amorphous Ge83Mg17 oxide by ML-r2SCAN meta-GGA (remark: a learned potential made the glass) -> predicted E_gap (incl. tail states) 3.4 eV
(Ba,Ca)Ox-inserted amorphous SiO2/HfO2 (inserted cations: 50% Ba, 50% Ca) by ML-r2SCAN meta-GGA (remark: a learned potential made the glass; this method failed a lab check; the HfO2 is largely crystalline) -> shift in threshold voltage -1.18 V